Estimated by a model fitted to DFT

| formula | method | remark | work of separation W_sep [J/m²] |
|---|---|---|---|
| cubic YPo (100) on cubic SrTiO3 (100) | ML-estimated r²SCAN+rVV10 | this method failed a lab check: work of separation | 1.2 |
| P4/mbm Hf3Si2(110) on Fm-3m Co2FeAl(100) | ML-estimated r²SCAN+rVV10 | - | 4.8 |
| R-3c LaAlO3(10-11) on P63mc BeO(0001)A | ML-estimated r²SCAN+rVV10 | - | 3.3 |
| cubic Cu3TaS4 (100) on cubic LiF (100) | ML-estimated r²SCAN+rVV10 | - | 0.4 |
| Pm-3m YbPd(111) on I41/amd ThCl4(100) | ML-estimated r²SCAN+rVV10 | this method failed a lab check: work of separation | 0.7 |
| tetragonal Mo2B (001) on tetragonal HfO2 (001) | ML-estimated r²SCAN+rVV10 | this method failed a lab check: work of separation | 2.2 |
| tetragonal Ba2ZnN2 (110) on rhombohedral Tl2O (0001) | ML-estimated r²SCAN+rVV10 | - | 0.5 |
| interface between Mg (0001) and LaScO3 (001) | ML-estimated r²SCAN+rVV10 | this method failed a lab check: a work of adhesion's change between two substrates | 1 |
| cubic LaPd3 (111) on cubic CsAu (110) | ML-estimated r²SCAN+rVV10 | this method failed a lab check: work of separation | 1.1 |
| tetragonal TaNi2 (001) on trigonal CaZn2As2 (10-11) | ML-estimated r²SCAN+rVV10 | this method failed a lab check: work of separation | 1.9 |
| I4/m Ti5Se4(110) on Pmmn TaNi3(100) | ML-estimated r²SCAN+rVV10 | - | 2.3 |
| orthorhombic LaLuO3 (001) on cubic CdS (110) | ML-estimated r²SCAN+rVV10 | - | 1.3 |
| Pm-3m TbMg(100) on P2/c InTaO4(110) | ML-estimated r²SCAN+rVV10 | this method failed a lab check: work of separation | 3.2 |
| Cmcm NbB(001) on P4/mmm TaRu(101) | ML-estimated r²SCAN+rVV10 | - | 4.6 |
| cubic VIr3 (110) on orthorhombic CdP2 (110) | ML-estimated r²SCAN+rVV10 | this method failed a lab check: work of separation | 2.9 |
| F-43m ZnTe(110) on Fm-3m GeTe(100) | ML-estimated r²SCAN+rVV10 | - | 0.4 |